A fitted model's guesses (not first-principles results)

According to ML-r2SCAN with HSE06 band edges, Al on the Si site in monoclinic AgAlSi2O6 (C2/c) (remark: further charges may be stable) has a (0/-1) charge transition level above the VBM of 1.64 eV.
At the ML-r2SCAN+rVV10 with HSE06 band edges level, a S vacancy defect in tetragonal Tl6SCl4 (P4/mnc) (remark: further charges may be stable) shows a (0/-1) charge transition level above the VBM of 1.88 eV.
According to ML-r2SCAN with HSE06 band edges, Th on Cu's site in BaLaCuS3 (Cmcm) (remark: further charges may be stable) has a (0/-1) charge transition level above the VBM of 2.41 eV.
According to ML-DD-RSH-CAM, a Cu vacancy defect in trigonal CdCu2SnS4 (cadmium copper tin sulfide) (P3121) (remark: further charges may be stable) has a (0/-1) charge transition level above the VBM of 0.17 eV.